Approximate values from a learned model.

When the Co-Nb-Ga compound Co₂NbGa [P6₃/mmc] is calculated with ML-DFT-r2SCAN, the ħω_p is 1.49 eV.
We ran ML-DFT-r2SCAN on the (001) surface of BaAu2Ga2 [Pnma] and found that its E_surf is 0.77 J m-2.
We ran ML-DFT-HSE06 on strontium hafnium oxide (Sr₃Hf₂O₇) [I4/mmm] and found that its static k value is 47.6.
We ran ML-DFT-r2SCAN on Sc2Si3Cl2O8 [P21] and found that its effective mass of electrons is 13.2 m₀.
We ran ML-HSE06 + spin-orbit coupling on the junction between Ga and Ga₀.₈₇₅In₀.₁₂₅As on a (001) InP substrate (remark: this method failed a lab check) and found that its barrier height for holes going from the first layer to the second layer is 0.13 eV.
We ran ML-r2SCAN with HSE06 band edges on YZn3 on InGaP2(001) (remark: this method failed a lab check) and found that its n-type SBH is 0.53 eV.
When Si₈H₁₃NO₃S [P2₁] is calculated with ML-r2SCAN+rVV10, the bulk modulus K is 10.9 GPa.
When the Mn-Fe-Co compound Mn₁₁Fe₂Co₂₅ [P1̄] is calculated with ML-DFT-r2SCAN, the elastic shear modulus is 96 GPa.
We ran ML-r2SCAN with HSE06 band edges on O vacancy in Ra2PaAmO6 [Fm-3m] (in the growth that favours it most) (remark: further charges may be stable) and found that its formation energy with the Fermi level at midgap is 0.44 eV.
We ran ML-DFT-r2SCAN on Rh₆Ge₅Ga [Immm] and found that its ħω_p is 4.84 eV.
We ran ML-r2SCAN with HSE06 band edges on Ni at the Mg position (Ni_Mg) in antifluorite Mg₂Si (remark: further charges may be stable) and found that its ε(0/+) − Ev is 0.07 eV.
When TaNbAgTe4 [P63mc] is calculated with ML-DFT-HSE06, the estimated band-gap energy is 0.00 eV.
We ran ML-r2SCAN+rVV10 on zirconium boron aluminum oxynitride glass (Zr₀.₇₅B₀.₁₇Al₀.₀₈O₀.₇₈₆N₀.₇₂₆) (remark: a learned potential made the glass) and found that its volumetric mass density is 5.06 g cm⁻³.
We ran ML-DFT-r2SCAN on scandium sodium sulfide (ScNaS₂) [P2/m] and found that its hole effective mass mh* is 0.77 m₀.
We ran ML-r2SCAN+rVV10 on silicon calcium oxynitride glass (Si₀.₇₇Ca₀.₂₃O₁.₀₃₈N₀.₄₈₈) (remark: a learned potential made the glass) and found that its per-atom formation energy is -2.42 eV per atom.
When GeP₂Se₆ [C2] is calculated with ML-GW (G0W0 from r2SCAN), the estimated band-gap energy is 1.41 eV.